Estimates, from a fitted model

# ML-estimated forbidden gap [eV]; ML-estimated enthalpy of formation [eV per atom]; ML-estimated Debye temperature [K]
K1.125Rb0.125Bi7.25Pb3.5Se15 = 0.48, -0.44, 165
Ba₄Ga₄Se₁₂Si = 2.63, -1.43, 201
GaSe0.2Ge0.8 = 0.89, -0.21, 291
BaYGe3.84Si0.16N7 = 3.54, -0.72, 503
GaRbS₆Sn₂ = 2.72, -0.85, 216
KNaSe₀.₂S₀.₈ = 2.97, -1.31, 291
RbGaTe2 = 1.70, -0.83, 146
Li₀.₂₄Na₀.₇₆AsSe₂ = 1.71, -0.61, 190
Gd₀.₀₁O₄Sm₀.₉₉V = 3.68, -3.18, 405
Tl₀.₈In₀.₄Sn₀.₆Se₂ = 1.30, -0.48, 147
Bi0.03Sb0.01S0.06Se0.98Pb0.98 = 0.26, -0.48, 167
NaCl₀.₁Mn₀.₉C₃N₃ (space group R3̄) = 2.99, -0.10, 290
Ca2IrCoO6 = 0.41, -2.02, 409
Ba₂ClPbRbS₄ = 2.30, -1.66, 185
F7LiMg2Ni = 6.32, -3.29, 562
Sr2Bi2S3O2 = 1.75, -1.65, 217
CdSiSb2 = 0.99, -0.03, 223
Eu₀.₉₅Ba₀.₀₅S = 1.73, -2.46, 265
In₂Na₂S₆Sn = 2.65, -0.90, 200
Ba3Te4 = 1.22, -1.70, 156
La2.4Ho0.6MnGaSe7 = 1.64, -1.70, 224
Al6S7 = 2.45, -1.15, 412
GeS₀.₈₂Se₀.₁₈ = 1.45, -0.33, 262
K3InS3 = 3.10, -1.29, 209
KSm₀.₉₉Tb₀.₀₁GeSe₄ = 2.20, -1.30, 180
B₅Ba₂H₅O₁₄Si (space group P2₁/c) = 6.42, -2.45, 421
Cu₀.₉₅Mn₀.₀₅O = 1.41, -0.84, 350
C₂MnO₄ = 4.26, -1.57, 444
KLaCuSe3 = 1.77, -1.47, 195
Pr0.1La0.9WN3 = 1.38, -1.12, 388
MgMnO₆Yb₂ (space group P2₁/c) = 1.97, -3.09, 482
Al₂Ba₂CaO₆ = 5.97, -3.36, 410